Ti3MoN6 [Cmc21, orthorhombic] by ML-DFT (r2SCAN) → mean lattice thermal conductivity with one isotope of each element at 300 K by the Boltzmann equation in r2SCAN 4.7 W/(m K)
Na3Ca2PuO6 [P2], at 300 K by ML-r2SCAN+U → isotopically pure lattice thermal conductivity 3.5 W/(m K)